orthorhombic ZrSi2(010)/tetragonal Cu2HgGeS4(001) was studied in ML-r2SCAN+rVV10, where its minimum distance across the interface d_min equals 2.34 Å.